Machine-learning estimates, not calculations

quartz-type GeO2, complex of substitutional Ag on the Ge sublattice and a vacancy on the Ge site; estimated HSE06 (remark: shallow levels aren't counted); -1/-2 transition level relative to the CBM (downward): 1.97 eV
zinc-blende GaAs, complex of Nb on the Ga site and an As vacancy; ML-estimated HSE06 (remark: shallow levels aren't counted); transition level below conduction band (+2/+1): 1.15 eV
monoclinic HfO2 in P21/c, one In atom in place of a host Hf atom as a nearest neighbour of a single Cr interstitial; ML-predicted HSE06 (remark: shallow levels aren't counted); energy of the +3/+2 transition below the conduction band bottom: 4.33 eV
Hf0.5Zr0.5O2 in hafnia's polar orthorhombic form, with Hf and Zr in alternate (001) planes, germanium on the zirconium site beside substitutional gallium on the oxygen sublattice; ML-predicted HSE06 (remark: shallow levels aren't counted); +3/+1 transition level relative to the CBM (downward): 2.73 eV
zinc-blende ZnS, Ag-on-Zn substitution in the first coordination shell of Na at a site normally held by Zn; ML-predicted HSE06 (remark: shallow levels aren't counted); -1/-2 level below the conduction band minimum: 2.2 eV
A-type La2O3, nearest-neighbor pair of titanium in place of one lanthanum atom and a hafnium atom occupying a lanthanum site; estimated HSE06 (remark: shallow levels aren't counted); 0/-1 thermodynamic level below the CBM: 0.41 eV
wurtzite AlN in P63mc, Fe on Al's site next to Zr on Al's site; ML-HSE06 (remark: shallow levels aren't counted); E_C − ε(0/-1): 0.76 eV
alpha-Al2O3 in R-3c, Na on Al's site next to Na on Al's site; surrogate HSE06 (remark: shallow levels aren't counted); transition level below conduction band (-3/-4): 5.23 eV
bulk 2H-MoS2, Be_i-Li_i complex; ML-estimated HSE06 (remark: shallow levels aren't counted); distance of the +2/+1 level below the conduction band: 0.93 eV
wurtzite GaN in P63mc, Si_N-Li_i complex; surrogate HSE06 (remark: shallow levels aren't counted); ε(+1/0) measured down from the conduction band edge: 2.18 eV
monoclinic ZrO2, nearest-neighbour configuration of the V_Zr defect and P on the Zr sublattice; surrogate HSE06 (remark: shallow levels aren't counted); E_C − ε(-3/-5): 0.31 eV
zinc-blende InP, Ge_In-W_In pair; ML-estimated HSE06 (remark: shallow levels aren't counted); transition level below conduction band (+3/+2): 0.93 eV
2H-WSe2 in P63/mmc, 1NN complex of the Ge-on-W substitution with Fe on the W sublattice; ML-estimated HSE06 (remark: shallow levels aren't counted); E_C − ε(-1/-2): 0.6 eV
hafnon, HfSiO4, nearest-neighbor pair of a Cl_i interstitial and a Mg_Si substitution; estimated HSE06 (remark: shallow levels aren't counted); E_C − ε(+2/+1): 6.8 eV
bixbyite Y2O3, substitutional Ti on the Y site next to a single Si atom replacing Y; ML-predicted HSE06 (remark: shallow levels aren't counted); transition level below conduction band (+1/0): 1.09 eV
CaF2 in Fm-3m, Cl atom occupying a F site beside As in place of one Ca atom; ML-HSE06 (remark: shallow levels aren't counted); CBM-referenced depth of ε(-3/-4): 0.01 eV